At the ML-r2SCAN+rVV10 with HSE06 band edges level, a vacant Si site in tetragonal CdCu2S4Si in I-42m, no. 121 (remark: further charges may be stable) shows a transition level above valence band (0/-1) of 1.0 eV. At the ML-hybrid DFT (HSE06) level, C on P's site in Mg2Sn2AsP3 in C2 (remark: further charges may be stable) shows a transition level above valence band (0/-1) of 0.2 eV. According to ML-DD-RSH-CAM, a substitutional Be impurity at the N site in cubic BN (remark: further charges may be stable) has a transition level above valence band (0/-1) of 3.1 eV. According to ML-hybrid DFT (HSE06), a substitutional Ag impurity at the Zn site in cubic SZn in F-43m, no. 216 (remark: further charges may be stable) has a transition level above valence band (0/-1) of 0.7 eV. According to ML-r2SCAN with HSE06 band edges, N on O's site in Mg2GeO4 in Pnma (remark: further charges may be stable) has a transition level above valence band (0/-1) of 2.7 eV. At the ML-r2SCAN with HSE06 band edges level, a substitutional Ga impurity at the Ti site in cubic O4SiTi in F-43m, no. 216 (remark: further charges may be stable) shows a transition level above valence band (0/-1) of 2.1 eV. According to ML-hybrid DFT (HSE06), a substitutional N impurity at the O site in cubic Cu2O in Pn-3m, no. 224 (remark: further charges may be stable) has a transition level above valence band (0/-1) of 0.5 eV. According to ML-r2SCAN+rVV10 with HSE06 band edges, a substitutional N impurity at the Se site in trigonal SSeSn in P3m1, no. 156 (remark: further charges may be stable) has a transition level above valence band (0/-1) of 0.9 eV. According to ML-r2SCAN with HSE06 band edges, V on Si's site in Ti2Pt2SnSi in Pm (remark: further charges may be stable) has a transition level above valence band (0/-1) of 0.6 eV. At the ML-hybrid DFT (HSE06) level, a substitutional C impurity at the S site in monoclinic CaS2 in C2/c, no. 15 (remark: further charges may be stable) shows a transition level above valence band (0/-1) of 1.9 eV. According to ML-DD-RSH-CAM, a vacant O site in triclinic La4O12Pt3 in P1, no. 1 (remark: further charges may be stable) has a transition level above valence band (0/-1) of 2.2 eV. At the ML-DD-RSH-CAM level, a substitutional Cl impurity at the As site in monoclinic As2Rh in P21/c, no. 14 (remark: further charges may be stable) shows a transition level above valence band (0/-1) of 0.5 eV. According to ML-hybrid DFT (HSE06), a substitutional Si impurity at the B site in tetragonal BN3Sr3 in P4/mmm, no. 123 (remark: further charges may be stable) has a transition level above valence band (0/-1) of 0.4 eV. At the ML-r2SCAN+rVV10 with HSE06 band edges level, a vacant O site in trigonal MnO2 in P-3m1, no. 164 (remark: further charges may be stable) shows a transition level above valence band (0/-1) of 2.2 eV. According to ML-r2SCAN with HSE06 band edges, C on N's site in Ba2GaGeN in P21/m (remark: further charges may be stable) has a transition level above valence band (0/-1) of 0.2 eV. At the ML-DD-RSH-CAM level, Pd on S's site in SnS2 in P-3m1 (remark: further charges may be stable) shows a transition level above valence band (0/-1) of 2.2 eV. According to ML-r2SCAN with HSE06 band edges, a substitutional Co impurity at the Cu site in hexagonal CuSe7SiTb3 in P63, no. 173 (remark: further charges may be stable; 4f levels left out) has a transition level above valence band (0/-1) of 2.2 eV. At the ML-hybrid DFT (HSE06) level, a substitutional Mg impurity at the Na site in monoclinic B5NaO9Pb in P21/c, no. 14 (remark: further charges may be stable) shows a transition level above valence band (0/-1) of 5.2 eV. According to ML-r2SCAN+rVV10 with HSE06 band edges, Sb vacancy in BaMg2Sb2 in P-3m1 (remark: further charges may be stable) has a transition level above valence band (0/-1) of 1.5 eV. According to ML-hybrid DFT (HSE06), a Ca-on-Cr antisite defect in triclinic CaCr2MgO8 in P-1, no. 2 (remark: further charges may be stable) has a transition level above valence band (0/-1) of 2.3 eV. According to ML-hybrid DFT (HSE06), a substitutional F impurity at the Te site in orthorhombic RuTe2 in Pnnm, no. 58 (remark: further charges may be stable) has a transition level above valence band (0/-1) of 0.4 eV. According to ML-r2SCAN with HSE06 band edges, a substitutional B impurity at the vanadium site in monoclinic O7Sr2V2 in C2/m, no. 12 (remark: further charges may be stable) has a transition level above valence band (0/-1) of 2.0 eV. At the ML-hybrid DFT (HSE06) level, a substitutional P impurity at the Se site in cubic BeSe in F-43m, no. 216 (remark: further charges may be stable) shows a transition level above valence band (0/-1) of 0.9 eV. According to ML-hybrid DFT (HSE06), V on Bi's site in BiVO4 in Pbcn (remark: further charges may be stable) has a transition level above valence band (0/-1) of 2.9 eV. At the ML-hybrid DFT (HSE06) level, Ir on Zn's site in CuZn2AlS4 in I-42m (remark: further charges may be stable) shows a transition level above valence band (0/-1) of 2.0 eV. At the ML-hybrid DFT (HSE06) level, a substitutional Tb impurity at the Sr site in rhombohedral O24P6SrZr4 in R-3, no. 148 (remark: further charges may be stable; 4f levels left out) shows a transition level above valence band (0/-1) of 6.1 eV. According to ML-r2SCAN with HSE06 band edges, a substitutional N impurity at the O site in orthorhombic BaGa4O7 in Pmn21, no. 31 (remark: further charges may be stable) has a transition level above valence band (0/-1) of 2.1 eV. According to ML-r2SCAN with HSE06 band edges, a vacant Li site in triclinic Li4NbO5Rb in P-1, no. 2 (remark: further charges may be stable) has a transition level above valence band (0/-1) of 1.4 eV. At the ML-r2SCAN+rVV10 with HSE06 band edges level, K vacancy in RbK2Ta(O2)4 in I-42m (remark: further charges may be stable) shows a transition level above valence band (0/-1) of 1.7 eV. At the ML-r2SCAN+rVV10 with HSE06 band edges level, a substitutional N impurity at the Se site in tetragonal ordered CdTe0.5Se0.5 in I-42d, no. 122 (remark: further charges may be stable) shows a transition level above valence band (0/-1) of 0.0 eV. According to ML-DD-RSH-CAM, S vacancy in MgBe3S4 in P-43m (remark: further charges may be stable) has a transition level above valence band (0/-1) of 4.5 eV. At the ML-hybrid DFT (HSE06) level, V on Si's site in Ag2ZnSiS4 in Pmn21 (remark: further charges may be stable) shows a transition level above valence band (0/-1) of 1.2 eV.